These calculated values have been blurred a little, so none is exact

At the approximate HSE06 hybrid DFT level, Si on C's site next to vanadium (V, which isn't a vacancy) on Si's site in 4H-SiC (space group P63mc) shows an E_bind (positive = bound) for (Si_C–vanadium_Si)^{+1} from Si_C^{0} + vanadium_Si^{+1} of 1.06 eV.
According to approximate HSE06 hybrid DFT, Ba on Hf's site next to F on O's site in monoclinic HfO2 (space group P21/c) has an E_bind (positive = bound) for (Ba_Hf–F_O)^{-1} from Ba_Hf^{-2} + F_O^{+1} of 1.18 eV.
According to approximate HSE06 hybrid DFT, a pair made of a H interstitial and a Mn substitutional on Ga in wurtzite GaN (space group P63mc) has an E_bind (positive = bound) for (Mn_Ga–H_i)^{+2} from Mn_Ga^{+1} + H_i^{+1} of -0.09 eV.
At the approximate HSE06 hybrid DFT level, a pair made of the Si self-interstitial and a substitutional Pt impurity in c-Si (remark: Pt_Si–Si_i(0) has rearranged away from the named sites) shows an E_bind (positive = bound) for E_F = E_v + E_g/2 of 3.84 eV.